Output of a DFT surrogate for real and hypothetical materials.

compound  symmetry  system  method  remark  result
B9Mg2Mn2Rb4S13  No. 2  -  ML-DD-r2SCANH with spin-orbit coupling  -  predicted band gap 4.24 eV
BeN4Sn2Zn  No. 82  -  ML-HSE06  -  predicted band gap 1.86 eV
Na7NbP4  No. 31  pair of Na_Nb and Nb_Na antisite defects, charge: 0  ML-r²SCAN  -  energy to exchange two nearby atoms 2.24 eV
Tl(0001) bonded to BaO-terminated BaSnO3(001)  -  -  ML-r2SCAN+rVV10  this method failed a lab check  work of separation 0.52 J/m²